iridium monosilicide (IrSi) (space group Pnma, No. 62) | ML-PBEsol with spin–orbit coupling | resistivity at 300 K: 42.4 μΩ cm
Sc6GaSiNi2Ge (space group Fm-3m) | ML-r²SCAN | resistivity at 300 K: 109 μΩ cm
Ca8Mg2Au (space group C2/m, No. 12) | ML-r²SCAN | resistivity at 300 K: 34.4 μΩ cm
Sc3TiC3 (space group P312, No. 149) | ML-r²SCAN | resistivity at 300 K: 68 μΩ cm
GeTiC (space group Cmmm, No. 65) | ML-r²SCAN | resistivity at 300 K: 18.4 μΩ cm
DyIr2Si2 (space group I4/mmm, No. 139) | ML-r²SCAN | resistivity at 300 K: 17.8 μΩ cm
Hf7ZrSi6Ge2 (space group Pm) | ML-r²SCAN | resistivity at 300 K: 23.4 μΩ cm
CaGaCu (space group P63/mmc, No. 194) | ML-PBEsol | resistivity at 300 K: 18.2 μΩ cm
Ni6Rh2Pt (space group C2/m, No. 12) | ML-r²SCAN | resistivity at 300 K: 6.7 μΩ cm
Nb2Bi2Pd2Se2S (space group P6322, No. 182) | ML-r²SCAN | resistivity at 300 K: 76 μΩ cm
ScBeSi (space group P63/mmc, No. 194) | ML-PBEsol | resistivity at 300 K: 15.2 μΩ cm
Sc5Se4S (space group I4/m) | ML-r²SCAN | resistivity at 300 K: 61 μΩ cm